# Predictions of a model fitted to DFT (not first-principles results)

Formula	Symmetry	System	Theory	Remark	Result
strontium fluoride (110) covered by LaNi2(111)	-	-	ML-r2SCAN+rVV10 with HSE06 band edges	this method failed a lab check	n-SBH 1.66 eV
K4Ge9	I4mm	-	ML-hybrid DFT (HSE06)	-	predicted band-gap energy 1.65 eV
copper gallium diselenide (101)/gallium telluride (20-1)	-	-	ML-r2SCAN+rVV10	this method failed a lab check	interface separation energy 0.23 J m⁻²
melt-quenched amorphous As0.28Te0.52Se0.2	-	-	ML-r2SCAN with HSE06's shift	a learned potential made the glass; this method failed a lab check	predicted Tauc bandgap Eg 0.79 eV
melt-quenched amorphous Sn0.52In0.33W0.15O1.98	-	-	ML-r2SCAN+rVV10	a learned potential made the glass	density 6.75 g/cm^3
Ca5Zn2CdO8	P-1	temperature: 300	ML-DFT (r2SCAN)	-	r2SCAN-BTE orientationally averaged lattice thermal conductivity at 300 K in the isotopically pure limit 3.8 W/(m K)
GeIn4Te6S	#164	-	ML-r2SCAN+rVV10	-	rigidity modulus 13.3 GPa
Cd2HgO3	#166	Ir atom occupying an O lattice site (IrO)	ML-hybrid DFT (HSE06)	further charges may be stable	ε(1+/0) − Ev 1.03 eV